# ML estimates for possibly hypothetical materials (not calculations)

We ran ML-r2SCANh on Bi3AlSi6O18 (P3) and found that its estimated energy gap is 4.96 eV.